Estimates for ideal, clean interfaces

film of Pnma IrGe(011) on Cmcm LaRh(001) | estimated r2SCAN+rVV10 | separation work: 3.26 J/m2
film of Im-3m V(100) on Pm-3m TiTc(110) | estimated r2SCAN+rVV10 | separation work: 4.57 J/m2
Fm-3m PrH2(111) on Fm-3m Al(111) | estimated r2SCAN+rVV10 | separation work: 1.38 J/m2
P63/mcm Hf5Si3(0001) on P-6m2 ZrTe(10-11) | estimated r2SCAN+rVV10 | separation work: 2.46 J/m2